Estimated by a model fitted to DFT

{"formula": "cubic HfRu(110) on top of rhombohedral gallium borate (10-11)", "xc": "ML-estimated r²SCAN+rVV10", "remark": "this method failed a lab check: work of separation", "ideal work of separation [J m⁻²]": 2.5}
{"formula": "hexagonal ZrNi3(0001) on top of cubic ZrRu(111)", "xc": "ML-estimated r²SCAN+rVV10", "ideal work of separation [J m⁻²]": 4.1}
{"formula": "cubic LiZn(100) on top of C15 NdPt2(100)", "xc": "ML-estimated r²SCAN+rVV10", "ideal work of separation [J m⁻²]": 2.5}
{"formula": "V(110) on KBr(001) (rock salt structure)", "xc": "ML-estimated r²SCAN+rVV10", "remark": "this method failed a lab check: a work of adhesion's change between two substrates", "ideal work of separation [J m⁻²]": 0.5}
{"formula": "Pnma Ni2Si(100) on P21/m PbTi3O7(100)", "xc": "ML-estimated r²SCAN+rVV10", "remark": "this method failed a lab check: work of separation", "ideal work of separation [J m⁻²]": 1.1}
{"formula": "orthorhombic iron carbide (110) on top of tetragonal tantalum arsenide (001)", "xc": "ML-estimated r²SCAN+rVV10", "ideal work of separation [J m⁻²]": 4.3}
{"formula": "cubic niobium-tin(100) on top of rock-salt lutetium nitride (100)", "xc": "ML-estimated r²SCAN+rVV10", "remark": "this method failed a lab check: work of separation", "ideal work of separation [J m⁻²]": 2.1}
{"formula": "monoclinic alumina(100) on top of orthorhombic Li2PdO2(001)", "xc": "ML-estimated r²SCAN+rVV10", "ideal work of separation [J m⁻²]": 1.1}
{"formula": "tetragonal rubidium azide (100) on top of orthorhombic iron diphosphide (001)", "xc": "ML-estimated r²SCAN+rVV10", "ideal work of separation [J m⁻²]": 0.8}
{"formula": "P4/nmm AgLaOS(001) on Pnnm FeP2(101)", "xc": "ML-estimated r²SCAN+rVV10", "ideal work of separation [J m⁻²]": 1.6}
{"formula": "perovskite calcium stannate (001) on top of tetragonal zinc silicon arsenide (110)", "xc": "ML-estimated r²SCAN+rVV10", "ideal work of separation [J m⁻²]": 1.4}
{"formula": "titanium(0001)/SrVO3(110) stack", "xc": "ML-estimated r²SCAN+rVV10", "remark": "this method has passed no lab check, and failed one on pairs that react", "ideal work of separation [J m⁻²]": 3.4}
{"formula": "pyrite-type ruthenium ditelluride (110) on top of monoclinic copper germanium sulfide (010)", "xc": "ML-estimated r²SCAN+rVV10", "ideal work of separation [J m⁻²]": 0.9}
{"formula": "Fm-3m K2Se(110) on Fm-3m Xe(110)", "xc": "ML-estimated r²SCAN+rVV10", "ideal work of separation [J m⁻²]": 0.1}
{"formula": "fcc gold(100) on top of orthorhombic gold(III) oxide (110)", "xc": "ML-estimated r²SCAN+rVV10", "remark": "this method failed a lab check: work of separation", "ideal work of separation [J m⁻²]": 2.4}
{"formula": "Pm-3m ZrIr3(100) on P63/mmc Os(10-11)", "xc": "ML-estimated r²SCAN+rVV10", "ideal work of separation [J m⁻²]": 6}
{"formula": "Cmce CoGe2(111) on P63/mmc Pt2Si3(10-10)", "xc": "ML-estimated r²SCAN+rVV10", "ideal work of separation [J m⁻²]": 2.1}
{"formula": "rhombohedral RbTbSe2(0001) on top of monoclinic SrGa4O7(110)", "xc": "ML-estimated r²SCAN+rVV10", "ideal work of separation [J m⁻²]": 0.5}
{"formula": "Fd-3m ScNi2(111) on Fm-3m Co2FeAl(100)", "xc": "ML-estimated r²SCAN+rVV10", "ideal work of separation [J m⁻²]": 4}
{"formula": "Pm-3n V3Sn(100) on P-6m2 TaN(11-20)", "xc": "ML-estimated r²SCAN+rVV10", "ideal work of separation [J m⁻²]": 4.5}
{"formula": "δ-UO3(110) on top of cubic germanium telluride (110)", "xc": "ML-estimated r²SCAN+rVV10", "ideal work of separation [J m⁻²]": 0.8}
{"formula": "cubic LuMg(111) on top of silicon carbide (111)B (F-43m)", "xc": "ML-estimated r²SCAN+rVV10", "remark": "this method failed a lab check: work of separation", "ideal work of separation [J m⁻²]": 3.8}
{"formula": "tantalum nitride (10-10) (P-6m2) on top of tetragonal CuMnAs(001)", "xc": "ML-estimated r²SCAN+rVV10", "ideal work of separation [J m⁻²]": 2.2}
{"formula": "cubic ZrRh3(110) on top of perovskite gadolinium orthogallate (100)", "xc": "ML-estimated r²SCAN+rVV10", "remark": "this method failed a lab check: work of separation", "ideal work of separation [J m⁻²]": 2.4}